monoclinic copper metasilicate (C2/c, monoclinic)
functional: ML-r2SCAN
mean sound speed: 3.8 km s⁻¹

Mg3Sc2In2Cu2Ge3 (Cm)
functional: ML-r2SCAN
mean sound speed: 3.1 km s⁻¹

orthorhombic LaMn3Rh4 (Pmmm, orthorhombic)
functional: ML-r2SCAN
mean sound speed: 2.8 km s⁻¹

tetragonal YSiCaMg (P4mm, tetragonal)
functional: ML-r2SCAN
mean sound speed: 3.7 km s⁻¹

triclinic C10H10Cl6B2O2U (P-1, triclinic)
functional: ML-r2SCAN+rVV10
mean sound speed: 1.6 km s⁻¹

monoclinic YZrTaVMo (Pm, monoclinic)
functional: ML-r2SCAN
mean sound speed: 2.6 km s⁻¹

triclinic Ca15Mo2W4N21 (P-1, triclinic)
functional: ML-r2SCAN
mean sound speed: 3.8 km s⁻¹

monoclinic Zr2NiSi2 (C2/m, monoclinic)
functional: ML-r2SCAN
mean sound speed: 4.3 km s⁻¹